Surrogate-model predictions

surrogate r2SCAN+rVV10 gives La(001) bonded to MnP-type PtSi(011) (remark: this method has passed no lab check, and failed one on pairs that react) a work of separation of 3.1 J/m2.

surrogate r2SCAN+rVV10 gives Ti5Se4(110) (I4/m) on top of CuCrO2(1-102) (R-3m) (remark: this method failed a lab check: work of separation) a work of separation of 0.93 J/m2.

surrogate r2SCAN+rVV10 gives Ca4Bi2O(001) (I4/mmm) on top of RbBr(110) (Fm-3m) a work of separation of 0.35 J/m2.

surrogate r2SCAN+rVV10 predicts that NbAs(101) (I4_1md) on top of Pb(111) (Fm-3m) has a work of separation of 1.64 J/m2.

surrogate r2SCAN+rVV10 gives Na(100) (Im-3m) on top of SrHfO3(010) (Pnma) (remark: this method failed a lab check: work of separation) a work of separation of 0.96 J/m2.

surrogate r2SCAN+rVV10 gives AgYTe2(001) (P-42_1m) on top of HfZrO4(001) (P-1) [baddeleyite (001)] a work of separation of 1.06 J/m2.

surrogate r2SCAN+rVV10 predicts that VNi3(112) (I4/mmm) on top of Li(100) (Im-3m) has a work of separation of 2.23 J/m2.

surrogate r2SCAN+rVV10 predicts that LaH2(111) (Fm-3m) on top of Th3N4(0001) (R-3m) (remark: this method failed a lab check: work of separation) has a work of separation of 2.03 J/m2.